Machine-learning estimates, not calculations

Calculations on Fm$\bar{3}$m NdS(100) on a Pmmn Cu$_{3}$Al(001) substrate with ML-predicted r²SCAN+rVV10 yield an ideal work of separation of 1.69 J/m2.
Calculations on P$\bar{3}$m1 MgCl$_{2}$(0001) on a R$\bar{3}$m RbNdSe$_{2}$(0001) substrate with ML-predicted r²SCAN+rVV10 yield an ideal work of separation of 0.18 J/m2.